Output of a DFT surrogate for possibly hypothetical materials (not simulated directly)

Crystal	Symmetry	System	Method	Remark	Result
Ca2InGaFePt	I4/mmm, #139	-	ML-DFT (r2SCAN)	-	estimated energy gap 0.00 eV
YIrAlH2	P63/mmc	(10-12) surface	ML-RPBE	-	N adsorption energy (RPBE) -0.64 eV
AgAlZrS4	C2221	(011) surface	ML-RPBE	-	S adsorption energy (RPBE) 0.23 eV
Ca2Mg3CdNiS7	P-1, #2	-	ML-DFT (r2SCAN)	-	conduction-band effective mass 4.7 m0
amorphous Si-N-H-O (24 at.% N, 14 at.% H and 4 at.% O, balance Si, 1.530 g/cc)	-	-	ML-r²SCAN+rVV10	a learned potential made the glass	ΔE_f -0.33 eV/atom
amorphous Si64Hf36 oxynitride with 31% N	-	-	ML-DFT (r2SCAN)	a learned potential made the glass	static relative permittivity ε_r 9.8
GaP1−xSbx (x = 0.5625)/InxAl1−xAs (x = 0.875) interface, strained to In0.125Ga0.875Sb (110)	-	-	ML-HSE06 + spin-orbit coupling	this method failed a lab check	ΔE_c (second layer relative to the first layer) -0.34 eV
largely disordered SrLu on an amorphous ZrO2 substrate	-	-	ML-DFT (r2SCAN)	a learned potential made the glass; this method failed a lab check	effective work function (EWF) 3.48 eV